# Surrogate-model predictions for real and hypothetical materials

compound & functional & remark & unrelaxed work of adhesion [J m-2] \\
\hline
a-HfO$_{2}$/Sc$_{3}$Re interface, with 7 O/nm² at the interface & ML-r²SCAN & a learned potential made the glass & 3.5 \\
a-HfO$_{2}$/LuTi interface, with 2 O/nm² at the interface & ML-r²SCAN & a learned potential made the glass & 4.2 \\
a-ZrO$_{2}$/largely disordered TiZn interface & ML-r²SCAN & a learned potential made the glass & 3.6 \\
TiW on amorphous ZrO2 with 7 O/nm² between them & ML-r²SCAN & a learned potential made the glass & 3.7 \\
a-Al$_{2}$O$_{3}$/crystalline Nb$_{3}$MoC$_{4}$ interface, with 2 O/nm² at the interface & ML-r²SCAN & a learned potential made the glass & 2.3 \\
a-HfSiO$_{4}$/FeHf interface & ML-r²SCAN & a learned potential made the glass & 2.5 \\
a-HfO$_{2}$/Mo$_{3}$Ni interface & ML-r²SCAN & a learned potential made the glass & 2.6 \\
RhSr on amorphous HfO2 & ML-r²SCAN & a learned potential made the glass & 2.4 \\